# Neural-network predictions for possibly hypothetical materials (not simulated directly)

Q: What does ML-r²SCAN+rVV10 give for 1L HfS2 in contact with As(01-12)?
A: The energy per unit area to separate the interface into unrelaxed slabs is 0.34 J m-2.

Task: estimate the ML-HSE06 with spin–orbit coupling result for In0.3125Al0.6875As/InAs0.875Sb0.125 on AlSb(001) (remark: this method failed a lab check).
Answer: valence band offset of the first layer with respect to the second layer -0.18 eV

Task: estimate the ML-DFT-r2SCAN result for PdAlZn4 [P21/m].
Answer: plasma energy 6.25 eV

Q: What does ML-r²SCAN+rVV10 give for amorphous Al0.51Si0.38B0.11OxNy (N/(N+O) = 0.45) (remark: a learned potential made the glass)?
A: The modulus of elasticity is 168 GPa.

Q: What does ML-DFT-r2SCAN give for the (120) surface of Ti4Ga2SiGe7 [Pbcm]?
A: The work function is 4.39 eV.

Task: estimate the ML-r²SCAN+rVV10 result for amorphous Si54Ti26Na20 oxide (remark: a learned potential made the glass).
Answer: mass density ρ_m 2.63 g/cm³

Q: What does ML-DFT-r2SCAN give for Hf3Sn on amorphous HfO2 (remark: a learned potential made the glass; this method failed a lab check)?
A: The effective work function is 3.50 eV.

Q: What does ML-DFT-r2SCAN give for the YIn3/AlN(10-10) contact?
A: The specific interface energy γ_i is 1.53 J m-2.

Task: estimate the ML-HSE06 with spin–orbit coupling result for the junction between In0.1875Al0.5625Ga0.25N and In0.0625Al0.3125Ga0.625N on a (10−10) ZnO substrate (remark: this method failed a lab check).
Answer: conduction band offset of the second layer with respect to the first layer 0.06 eV

Q: What does an ML model of a dielectric-dependent hybrid with spin–orbit coupling give for the junction between β-Ga1.5In0.5O3 and β-AlGaO3 on a (010) β-AlGaO3 substrate (remark: this method failed a lab check)?
A: The conduction band offset of the second layer with respect to the first layer is 1.75 eV.

Q: What does ML-DFT-r2SCAN give for a single gold impurity atom in Zn [P4_132]?
A: The solution enthalpy referenced to the pure solute element is -0.19 eV.

Task: estimate the ML-r²SCAN+rVV10 result for CsRbSc2O4 [Pc].
Answer: formation energy per atom -2.97 eV per atom